These calculated values have been blurred a little, so none is exact.

The approximate HSE06 number for the metastable (−4/−5) level relative to the valence band maximum of a silicon–tungsten defect pair (Si_Hf–W_Hf) in monoclinic ordered Hf0.5Zr0.5O2 (Pc, #7, an ordered alloy) is 5.63 eV.
The approximate HSE06 value of the pairing energy (isolated defects minus complex) for neutral defects for a hafnium–silicon defect pair (Hf_Ga–Si_Ga) in β-gallium oxide (C2/m, #12) is about -0.21 eV.
For a gallium–titanium defect pair (Ga_Al–Ti_Al) in α-alumina, we find the approximate HSE06 metastable (−2/−3) level relative to the valence band maximum to be 7.29 eV.
For a system consisting of F on S's site next to Ta on Mo's site in 2H-MoS2 (P63/mmc), the approximate r²SCAN (0/−1) level relative to the valence band maximum is about 0.93 eV.
Within approximate HSE06, the metastable (0/−1) level relative to the valence band maximum for C on N's site next to a vacancy of Ga in wurtzite GaN (P63mc) (remark: C_N–v_Ga(0) can rearrange into a lower defect; C_N–v_Ga can rearrange into a lower defect) comes to 2.80 eV.
Approximate r²SCAN predicts the segregation energy normalised per defect for the Σ13(320) boundary of Cu with S occupying interstitial position 1 to be -0.96 eV.
The (+1/0) level relative to the valence band maximum that approximate PBE0 assigns to Ti on Al's site next to Zn on Al's site in wurtzite AlN (P63mc) is about 0.80 eV.
For a hydrogen interstitial defect in zinc blende Si0.5Ge0.5 (an ordered alloy), approximate HSE06 gives the metastable (0/−1) level relative to the valence band maximum as -0.08 eV.
Note on S_N at the Al0.25Ga0.75N/GaN(0001) interface (2.85×10¹⁴ per cm²): segregation energy E_seg from the GaN interior with approximate r²SCAN is 0.02 eV.
Estimated pairing energy (isolated defects minus complex) for O_N (q = +1) + Zn_Al (q = 0) ⇌ (O_N-Zn_Al) (q = +1) for O on N's site next to Zn on Al's site in wurtzite AlN (P63mc) (approximate r²SCAN): about 1.03 eV.
With approximate r²SCAN+rVV10 with HSE06 band edges, the valence band discontinuity ΔEv (positive if higher in YOF) for rhombohedral yttrium oxyfluoride (0001) grown on β-TeO3(0001) is about 1.80 eV.
Going by approximate HSE06+SOC, the conduction band discontinuity ΔEc (positive if higher in MgS0.1875Se0.3125Te0.5) for the Ga0.625Al0.375Sb/MgS0.1875Se0.3125Te0.5 interface, pseudomorphic on Al0.375Ga0.625Sb(110) (remark: this method failed a lab check: barrier for electrons) should be 0.1 eV.
Estimated valence band discontinuity ΔEv (positive if higher in GeSe) for In2Se3-oct on GeSe (remark: unreliable, as it has next to no gap; this method failed a lab check: barrier for holes) (approximate r²SCAN+rVV10 with HSE06 band edges): about 1.2 eV.
Q: What is the approximate r²SCAN energy change on moving the impurity from bulk silicon to the interface for magnesium occupying Ge or Si lattice sites at the interface of Si0.5Ge0.5 on (110)-oriented silicon (1.19×10¹⁴ per cm²) (remark: another sort of site lies lower; the alloy is an ordered stand-in)? A: about -0.4 eV.
The approximate HSE06 functional places the metastable (+1/0) level's depth below the conduction band minimum for a boron–vacancy defect pair (B_C–V_Si) in 4H-silicon carbide (remark: B_C–v_Si(0) can rearrange into a lower defect; B_C–v_Si can rearrange into a lower defect) at about 3.40 eV.
As for diffusion of interstitial titanium in cubic zinc selenide (ZnSe) (F-43m, #216, zinc-blende, q=+1, unpaired electrons: 3) (remark: The search reached its limit of time before it had tried every likely hop, so a lower path is likelier than usual; If the spin changes on the way, to 1 unpaired electrons, the barrier in r2SCAN could be as low as 1.28 eV), the migration barrier for 3D percolation with approximate HSE06 comes out at 1.6 eV.
